formula, symmetry, case, theory, remark, result
monoclinic C5H5I2VNO, "P2_1/c, #14", -, ML-r2SCAN+rVV10, -, hole effective mass mh* 12.8 m0
two-layer CoTe2, -, -, ML-r2SCAN+rVV10, this method failed a lab check, separation work 0.786 J/m2
ZrOs2 contact on CdZnTe2 (001), -, -, ML-r2SCAN with HSE06 band edges, this method failed a lab check, electron barrier height 0.79 eV
ScSbTe3, Pnma, "Mg on Sc's site, in the growth that favours it most", ML-r2SCAN+rVV10 with HSE06 band edges, further charges may be stable, defect formation energy at mid-gap 0.13 eV
crystalline W3TiN4/HfSiO4 interface, -, -, ML-r²SCAN, a learned potential made the glass, unrelaxed Wad 0.93 J/m2
orthorhombic Al5Ir6Mo (010), "Fmm2, #42", -, ML-RPBE, -, energy of hydrogen adsorption with the revised Perdew–Burke–Ernzerhof (RPBE) functional -0.53 eV
non-crystalline 57HfO2-31.3ZrO2-10.1K2O-1.7Y2O3 (mol%), -, -, ML-r2SCAN+rVV10, a learned potential made the glass, Young's modulus of elasticity 110 GPa
orthorhombic Zn3TeSeS, "Cmcm, #63", "S_{i}, at the defect's most favorable μ limit", ML-r2SCAN with HSE06 band edges, further charges may be stable, defect formation energy at mid-gap 2.01 eV
Cmcm V2B3(010) on R-3m RbPrSe2(0001), -, -, ML-r2SCAN+rVV10, this method failed a lab check, interface separation energy 0.26 J/m2
hexagonal As2Ca17, "P6_3/mmc, #194", -, "ML-r2SCAN, quasi-harmonic to first order", -, r2SCAN-calculated average linear thermal expansivity at T = 300 K 18.6 ppm/°C
amorphous Nb80Ge20 oxide, -, -, ML-r²SCAN, a learned potential made the glass, dielectric constant κ (static) 18.3
SiTe2 (0001) on an Y3Al5O12 (110) substrate, -, -, ML-r2SCAN+rVV10 with HSE06 band edges, this method failed a lab check, electron barrier height 4.02 eV
tetragonal TiMnO4, "I4_1md, #109", -, ML-PBE0, without LO-TO splitting, highest-frequency Γ mode without LO–TO splitting 827 1/cm
rhombohedral RhAgS2, "R-3m, #166", -, ML-HSE06, -, ion-clamped dielectric constant 9.6
Mn3NiPd4Sb2, Cm, (001) surface, ML-r²SCAN, -, electron work function 4.48 eV
orthorhombic Cr4CuF12, "Immm, #71", -, ML-HSE06, -, predicted bandgap 0.55 eV